At the ML-r2SCAN level, AlGa<sub>2</sub>CoSc<sub>3</sub>Si<sub>2</sub> (Amm2, no. 38) shows a ħω of the lowest plasmon of 16.2 eV.

At the ML-r2SCAN level, Zn<sub>7</sub>Ga (P-6m2, no. 187) shows a ħω of the lowest plasmon of 12.8 eV.

At the ML-r2SCAN+rVV10 level, Hf<sub>4</sub>S<sub>5</sub> (Pmn2<sub>1</sub>, no. 31) shows a ħω of the lowest plasmon of 21.0 eV.

At the ML-r2SCAN level, CrMnAl4 (P4/mmm) shows a ħω of the lowest plasmon of 17.5 eV.

According to ML-r2SCAN, Ga<sub>2</sub>IrNi (Pmn2<sub>1</sub>, no. 31) has a ħω of the lowest plasmon of 18.5 eV.

According to ML-r2SCAN, Zn<sub>2</sub>Ge (Pnma, no. 62) has a ħω of the lowest plasmon of 14.2 eV.

At the ML-r2SCAN level, BaY<sub>3</sub>Mn<sub>2</sub>Si<sub>6</sub>As<sub>2</sub>Pt<sub>6</sub> (Imm2, no. 44) shows a ħω of the lowest plasmon of 16.3 eV.

According to ML-r2SCAN, La2Sc17Co3Si3N17 (Cmce) has a ħω of the lowest plasmon of 13.5 eV.

At the ML-r2SCAN level, NbHf<sub>2</sub>Mg (I-4m2, no. 119) shows a ħω of the lowest plasmon of 16.4 eV.

At the ML-r2SCAN level, Ga<sub>6</sub>PdNiBa<sub>2</sub> (R-3m, no. 166) shows a ħω of the lowest plasmon of 11.8 eV.

At the ML-r2SCAN level, Ca6Nb6InAg4Ru (P3m1) shows a ħω of the lowest plasmon of 11.6 eV.

According to ML-r2SCAN, Au<sub>2</sub>LaBa (Amm2, no. 38) has a ħω of the lowest plasmon of 9.8 eV.

At the ML-r2SCAN level, Rh<sub>6</sub>Pt<sub>6</sub>InCa<sub>2</sub> (C2/m, no. 12) shows a ħω of the lowest plasmon of 13.3 eV.

According to ML-r2SCAN, PdCoBa<sub>2</sub>N (P4/mmm, no. 123) has a ħω of the lowest plasmon of 8.6 eV.

According to ML-r2SCAN, hexagonal Ti4FeBiN2 (#187) has a ħω of the lowest plasmon of 15.0 eV.

According to ML-r2SCAN, CoTaTi (Imma, no. 74) has a ħω of the lowest plasmon of 18.4 eV.

At the ML-r2SCAN level, Zn<sub>6</sub>Ni<sub>3</sub>Sr<sub>2</sub> (P-62m, no. 189) shows a ħω of the lowest plasmon of 10.6 eV.

At the ML-r2SCAN level, Pt<sub>3</sub>Ru<sub>4</sub>Zn<sub>5</sub>Mn<sub>3</sub>Ca (Pmmm, no. 47) shows a ħω of the lowest plasmon of 15.1 eV.

At the ML-r2SCAN level, Rh<sub>2</sub>YAg (Fm-3m, no. 225) shows a ħω of the lowest plasmon of 10.6 eV.

According to ML-r2SCAN, Ru<sub>6</sub>TiRh<sub>5</sub> (Immm, no. 71) has a ħω of the lowest plasmon of 9.6 eV.

At the ML-r2SCAN level, PdMg<sub>2</sub>Si (P6<sub>3</sub>/mmc, no. 194) shows a ħω of the lowest plasmon of 15.1 eV.

According to ML-r2SCAN, CoTmC (P4<sub>2</sub>/mmc, no. 131) has a ħω of the lowest plasmon of 16.6 eV.

At the ML-r2SCAN level, Lu<sub>6</sub>C<sub>3</sub>O<sub>2</sub>V (C2/m, no. 12) shows a ħω of the lowest plasmon of 16.1 eV.

According to ML-r2SCAN, In<sub>2</sub>SnCa<sub>3</sub> (Cmmm, no. 65) has a ħω of the lowest plasmon of 11.5 eV.